Estimated by a model fitted to DFT

ML-predicted HSE run on α-quartz GeO2, complex formed by interstitial F and interstitial Mn (F_{i}–Mn_{i}) (remark: shallow levels aren't counted) finished: (0/-1) level's depth below the conduction band minimum = 0.27 eV